Learned estimates of DFT results for materials that may not exist

compound; symmetry; case; method; remark; result
hexagonal Laves phase YRu2; -; (10-10)-oriented surface; ML-r²SCAN; -; surface energy 2.03 J/m2
amorphous Zr0.61Fe0.39; -; -; ML-r²SCAN; "a learned potential made the glass; the modulus is about 15% above a fully relaxed glass's"; Young's modulus 73 GPa
B1 yttrium monocarbide; -; yttrium diffusion via vacancies, ion charge: 3, path: the easiest; ML-r2SCAN on a learned potential's paths; -; migration barrier 1.35 eV
Zn3Cr2O9; C2/c; Zn migration by the vacancy mechanism, charge: 2, path: the easiest; ML-r2SCAN on a learned potential's paths; -; migration barrier 0.99 eV
amorphous Ag0.3Ge0.05Te0.18Se0.47; -; -; ML-r2SCAN with HSE06's shift; "a learned potential made the glass; this method failed a lab check"; predicted Tauc gap 0.64 eV
RuGe2P3; Imm2, No. 44; -; ML-HSE; -; predicted band gap 0.00 eV
VS2/monolayer MoSSe (Se side down); -; -; ML-r2SCAN+rVV10; -; unrelaxed work of separation 0.35 J/m²
tetragonal Ba2OTe(001)/fluorite CaF2(110) stack; -; -; ML-r2SCAN+rVV10 with HSE06 band edges; -; valence offset (film less substrate) 5.09 eV
cubic PbTe(110)/hexagonal CdSe(10-10) interface; -; -; ML-r2SCAN+rVV10; this method failed a lab check; work of separation 0.48 J/m²
monolayer HfS2 on MoSi2(110); -; -; ML-r2SCAN+rVV10 with HSE06 band edges; this method failed a lab check; electron barrier 0.27 eV
C6H14N2; P21/c; interstitial N; ML-r2SCAN with HSE06 band edges; further charges may be stable; transition level above valence band (0/-1) 3.52 eV
PdRu2S; Cmcm; (530) surface; ML-r²SCAN; -; work function 4.76 eV